# Output of a DFT surrogate for known or invented materials

Task: estimate the ML-DFT-r2SCAN result for paired Y-on-Ga and Ga-on-Y antisites in monoclinic Y₆Ga₂O in P2₁/c (charge: 0).
Answer: energy to exchange two nearby atoms 3.23 eV

Q: What does ML-DFT-r2SCAN give for paired Ru-on-Br and Br-on-Ru antisites in hexagonal Ba₅Ru₂O₉Br₂ in P6₃/mmc (charge: 0)?
A: The energy to exchange two nearby atoms is 5.60 eV.

Q: What does ML-DFT-r2SCAN give for paired B-on-S and S-on-B antisites in monoclinic Dy₈B₁₈S₅O₄₆ in C2/c (charge: 0)?
A: The energy to exchange two nearby atoms is 2.99 eV.

Q: What does ML-DFT-r2SCAN give for paired Au-on-Ge and Ge-on-Au antisites in cubic AuGeTe in P2₁3 (charge: 0)?
A: The energy to exchange two nearby atoms is 0.80 eV.

Task: estimate the ML-DFT-r2SCAN result for paired Sc-on-In and In-on-Sc antisites in orthorhombic ordered In₀.₅Sc₀.₅N in Pmc2₁ (charge: 0).
Answer: energy to exchange two nearby atoms 0.19 eV

Q: What does ML-DFT-r2SCAN give for paired La-on-Si and Si-on-La antisites in monoclinic LaSiAs₂P in P2₁ (charge: 0)?
A: The energy to exchange two nearby atoms is 3.61 eV.

Q: What does ML-r2SCAN+rVV10 give for paired Al-on-Mo and Mo-on-Al antisites in hexagonal AlMo₃Se₃ in P6₃/m (charge: 0)?
A: The energy to exchange two nearby atoms is 3.61 eV.

Task: estimate the ML-DFT-r2SCAN result for Co and Ga on each other's sites in CoGaAl2O6 in Pc (charge: 0).
Answer: energy to exchange two nearby atoms 0.39 eV

Q: What does ML-DFT-r2SCAN give for paired Mg-on-Si and Si-on-Mg antisites in tetragonal Sr₂MgSi₂O₇ in P4̄2₁m (charge: 0)?
A: The energy to exchange two nearby atoms is 2.84 eV.

Q: What does ML-DFT-r2SCAN give for paired In-on-Os and Os-on-In antisites in tetragonal CuOsIn₅ in P4/mmm (charge: 0)?
A: The energy to exchange two nearby atoms is 2.02 eV.

Q: What does ML-DFT-r2SCAN give for Ge and Mn on each other's sites in AcMn2Ge2 in I4/mmm (charge: 0)?
A: The energy to exchange two nearby atoms is 2.57 eV.

Task: estimate the ML-DFT-r2SCAN result for paired Ru-on-Pd and Pd-on-Ru antisites in monoclinic PdRu₁₁O₄₈ in C2 (charge: 0).
Answer: energy to exchange two nearby atoms 0.32 eV

Q: What does ML-r2SCAN+rVV10 give for paired Mo-on-C and C-on-Mo antisites in orthorhombic Y₂MoC₃O₁₂ in Pnma (charge: 0)?
A: The energy to exchange two nearby atoms is 2.44 eV.

Task: estimate the ML-DFT-r2SCAN result for paired Hf-on-B and B-on-Hf antisites in rhombohedral Hf₄BN₃ in R3̄m (charge: 0).
Answer: energy to exchange two nearby atoms 8.34 eV

Q: What does ML-DFT-r2SCAN give for paired Ca-on-Ti and Ti-on-Ca antisites in orthorhombic CaTi₂O₅ in Cmcm (charge: 0)?
A: The energy to exchange two nearby atoms is 1.87 eV.

Task: estimate the ML-DFT-r2SCAN result for paired Ti-on-Pd and Pd-on-Ti antisites in tetragonal Mg₂TiPd₉ in P4/mmm (charge: 0).
Answer: energy to exchange two nearby atoms 0.61 eV